LiAl2PTe2 [I-4m2] | ML-r2SCAN+rVV10 | bulk modulus B: 47 GPa